Machine-learning estimates, not calculations

## Ti3AlN (100) [Pm-3m] on top of Te2SO7 (010) [Pmn2_1]
estimated r²SCAN+rVV10 results
remark: this method failed a lab check: work of separation
interface separation energy: 0.9 J/m^2

## dimolybdenum boride (001) [I4/mcm] on top of Y2BiO2 (001) [I4/mmm]
estimated r²SCAN+rVV10 results
interface separation energy: 3.3 J/m^2

## molybdenum (100) [Im-3m] on top of dimolybdenum nitride (101) [I4_1/amd]
estimated r²SCAN+rVV10 results
interface separation energy: 5.5 J/m^2

## calcium hydride chloride (001) [P4/nmm] on top of barium molybdate (112) [I4_1/a]
estimated r²SCAN+rVV10 results
interface separation energy: 0.6 J/m^2

## Co2MnAl (100) [Fm-3m] on top of Co2Al9 (001) [P2_1/c]
estimated r²SCAN+rVV10 results
interface separation energy: 4.2 J/m^2

## sodium iodide (110) [Fm-3m] on top of zinc selenide (110) [F-43m]
estimated r²SCAN+rVV10 results
interface separation energy: 0.3 J/m^2

## calcium (111) [Fm-3m] on top of lead (111) [Fm-3m]
estimated r²SCAN+rVV10 results
interface separation energy: 1.3 J/m^2

## tantalum hemicarbide (10-10) [P-3m1] on top of Ag2GeS3 (100) [Cmc2_1]
estimated r²SCAN+rVV10 results
remark: this method failed a lab check: work of separation
interface separation energy: 2.9 J/m^2